Values estimated by a neural network for real and hypothetical materials (not simulated directly):

Within ML-r²SCAN, C3H5AgOS2 (Pna21) is found to have a zero-point energy correction of 178 meV atom⁻¹.
VRbKS$_3$ (P2$_1$/c) was studied in ML-r2SCAN+rVV10, where its zero-point energy correction equals 33.7 meV atom⁻¹.
BaCaGa2Si2 (P63/mmc) was studied in ML-r²SCAN, where its zero-point energy correction equals 31.1 meV atom⁻¹.
Tl$_2$HfC$_3$N$_4$O$_2$ (P2$_1$) was studied in ML-r2SCAN+rVV10, where its zero-point energy correction equals 90 meV atom⁻¹.
Within ML-r²SCAN, RhBiO$_3$ (R3c) is found to have a zero-point energy correction of 59.0 meV atom⁻¹.
BaCuCO$_3$F$_2$ (Pbcm) was studied in ML-r²SCAN, where its zero-point energy correction equals 79 meV atom⁻¹.
InYZnS$_4$ (Imma) was studied in ML-r²SCAN, where its zero-point energy correction equals 35.5 meV atom⁻¹.
VOBr$_3$ (C2/m) was studied in ML-r2SCAN+rVV10, where its zero-point energy correction equals 38.8 meV atom⁻¹.